Formula  Symmetry  Case  Method  Remark  Result
SrTeSe2  Pm  I on Se's site, in the growth that favours it most  ML-r2SCAN+rVV10 with HSE06 band edges  further charges may be stable  formation energy ΔEf with the Fermi level at the center of the bandgap 1.19 eV
GaAl3O6  Cm  interstitial Cl  an ML model of the study of a defect (r2SCAN, against HSE06's band edges)  further charges may be stable  E_form (mid-gap Fermi level, growth conditions favoring the defect) 6.89 eV
Cd₁₄SiTe₇Se₁₀  No. 82  Al at the Cd position (Al_{Cd}), at the allowed chemical potentials that minimize its formation energy  ML-r2SCAN+rVV10 with HSE06 band edges  further charges may be stable  formation energy ΔEf with the Fermi level at the center of the bandgap 0.03 eV
Cd3GaInSe6  R3  Se vacancy, in the growth that favours it most  ML-r2SCAN with HSE06 band edges  further charges may be stable  formation energy ΔEf with the Fermi level at the center of the bandgap 1.34 eV
ZnGeSb₂  No. 122  Ge on the Zn site (Ge_{Zn}), at the allowed chemical potentials that minimize its formation energy  ML-r2SCAN+rVV10 with HSE06 band edges  further charges may be stable  formation energy ΔEf with the Fermi level at the center of the bandgap 1.28 eV
InGeTe₃  No. 148  Sb at the Te position (Sb_{Te}), at the allowed chemical potentials that minimize its formation energy  ML-r2SCAN+rVV10 with HSE06 band edges  further charges may be stable  formation energy ΔEf with the Fermi level at the center of the bandgap 0.96 eV
Cs2Ni3S4  P63/mmc  F on S's site, in the growth that favours it most  ML-r2SCAN+rVV10 with HSE06 band edges  further charges may be stable  formation energy ΔEf with the Fermi level at the center of the bandgap 1.85 eV
Ga₂AlN₃  No. 44  H in an interstitial position (Hᵢ), at the allowed chemical potentials that minimize its formation energy  ML-r2SCAN with HSE06 band edges  further charges may be stable  formation energy ΔEf with the Fermi level at the center of the bandgap 1.83 eV
PtInS₄  No. 2  O at the S position (O_{S}), at the allowed chemical potentials that minimize its formation energy  ML-r2SCAN with HSE06 band edges  further charges may be stable  formation energy ΔEf with the Fermi level at the center of the bandgap 1.13 eV
InBr₂F  No. 71  Pb at the Br position (Pb_{Br})  an ML model of the study of a defect (r2SCAN+rVV10, against HSE06's band edges)  further charges may be stable  E_form (mid-gap Fermi level, growth conditions favoring the defect) 1.57 eV
Mg₄Te₃Se  No. 25  Tm at the Mg position (Tm_{Mg})  an ML model of the study of a defect (r2SCAN+rVV10, against HSE06's band edges, with one trapped carrier's self-interaction removed)  further charges may be stable  E_form (mid-gap Fermi level, growth conditions favoring the defect) 0.57 eV
GaP  P63mc  C on P's site, in the growth that favours it most  ML-r2SCAN with HSE06 band edges  further charges may be stable  formation energy ΔEf with the Fermi level at the center of the bandgap 1.14 eV
Ti₃SnO₈  No. 3  Co in an interstitial position (Coᵢ)  an ML model of the study of a defect (r2SCAN, against HSE06's band edges, with one trapped carrier's self-interaction removed)  further charges may be stable  E_form (mid-gap Fermi level, growth conditions favoring the defect) -1.23 eV
Sr2TeF2  I4/mmm  Eu on Sr's site, in the growth that favours it most  ML-r2SCAN with HSE06 band edges  further charges may be stable  formation energy ΔEf with the Fermi level at the center of the bandgap 0.04 eV
KMgTe₄  No. 15  Ni at the Mg position (Ni_{Mg})  an ML model of the study of a defect (r2SCAN, against HSE06's band edges)  further charges may be stable  E_form (mid-gap Fermi level, growth conditions favoring the defect) 0.60 eV
CaZnO₂  No. 156  Zn vacancy defect (v_{Zn}), at the allowed chemical potentials that minimize its formation energy  ML-r2SCAN with HSE06 band edges  further charges may be stable  formation energy ΔEf with the Fermi level at the center of the bandgap 2.50 eV
Ba₃Nb₂O₂(PO₄)₄  No. 2  H in an interstitial position (Hᵢ), at the allowed chemical potentials that minimize its formation energy  ML-r2SCAN with HSE06 band edges  further charges may be stable  formation energy ΔEf with the Fermi level at the center of the bandgap -0.05 eV
InS (indium(II) sulfide)  No. 160  H in an interstitial position (Hᵢ), at the allowed chemical potentials that minimize its formation energy  ML-r2SCAN+rVV10 with HSE06 band edges  further charges may be stable  formation energy ΔEf with the Fermi level at the center of the bandgap 1.47 eV
CaGe(BO₃)₂  No. 148  Sb at the Ge position (Sb_{Ge}), at the allowed chemical potentials that minimize its formation energy  ML-r2SCAN with HSE06 band edges  further charges may be stable  formation energy ΔEf with the Fermi level at the center of the bandgap 0.30 eV
ScNbO₄ (scandium orthoniobate)  No. 88  Sc vacancy defect (v_{Sc}), at the allowed chemical potentials that minimize its formation energy  ML-r2SCAN with HSE06 band edges  further charges may be stable  formation energy ΔEf with the Fermi level at the center of the bandgap 1.80 eV
YScV₂O₈  No. 119  Sm at the vanadium position (Sm_{V}), at the allowed chemical potentials that minimize its formation energy  ML-r2SCAN with HSE06 band edges  further charges may be stable  formation energy ΔEf with the Fermi level at the center of the bandgap 4.42 eV
Ca₂Zr₇O₁₆  No. 117  Zr interstitial (Zrᵢ)  an ML model of the study of a defect (r2SCAN, against HSE06's band edges)  further charges may be stable  E_form (mid-gap Fermi level, growth conditions favoring the defect) -1.60 eV
Be₂SnSiAs₄  No. 82  Ga at the Si position (Ga_{Si})  an ML model of the study of a defect (r2SCAN, against HSE06's band edges)  further charges may be stable  E_form (mid-gap Fermi level, growth conditions favoring the defect) -0.22 eV
Cu₂CdSiTe₂Se₂  No. 42  S at the Te position (S_{Te}), at the allowed chemical potentials that minimize its formation energy  ML-r2SCAN+rVV10 with HSE06 band edges  further charges may be stable  formation energy ΔEf with the Fermi level at the center of the bandgap 0.22 eV
ZnO (zinc monoxide)  No. 186  Li at the Zn position (Li_{Zn})  an ML model of the study of a defect (r2SCAN, against HSE06's band edges, with one trapped carrier's self-interaction removed)  further charges may be stable  E_form (mid-gap Fermi level, growth conditions favoring the defect) 0.77 eV
K3NbTeS3  Pnma  Nb vacancy, in the growth that favours it most  ML-r2SCAN+rVV10 with HSE06 band edges  further charges may be stable  formation energy ΔEf with the Fermi level at the center of the bandgap 1.56 eV
Pb₂TeO₆  No. 149  Pb vacancy defect (v_{Pb}), at the allowed chemical potentials that minimize its formation energy  ML-r2SCAN with HSE06 band edges  further charges may be stable  formation energy ΔEf with the Fermi level at the center of the bandgap 1.63 eV
SnSi2O6  C2/c  interstitial H  an ML model of the study of a defect (r2SCAN, against HSE06's band edges)  further charges may be stable  E_form (mid-gap Fermi level, growth conditions favoring the defect) 0.23 eV
Pb₂ZrTcO₆  No. 146  O vacancy defect (v_{O}), at the allowed chemical potentials that minimize its formation energy  ML-r2SCAN with HSE06 band edges  further charges may be stable  formation energy ΔEf with the Fermi level at the center of the bandgap 1.72 eV
BaGa₂Te₄  No. 125  Te on the Ga site (Te_{Ga}), at the allowed chemical potentials that minimize its formation energy  ML-r2SCAN+rVV10 with HSE06 band edges  further charges may be stable  formation energy ΔEf with the Fermi level at the center of the bandgap 1.46 eV
WRuSe₄  No. 187  Bi at the Ru position (Bi_{Ru}), at the allowed chemical potentials that minimize its formation energy  ML-r2SCAN+rVV10 with HSE06 band edges  further charges may be stable  formation energy ΔEf with the Fermi level at the center of the bandgap 2.41 eV
InAl₃Sb₄  No. 148  Sb on the In site (Sb_{In}), at the allowed chemical potentials that minimize its formation energy  ML-r2SCAN with HSE06 band edges  further charges may be stable  formation energy ΔEf with the Fermi level at the center of the bandgap 1.41 eV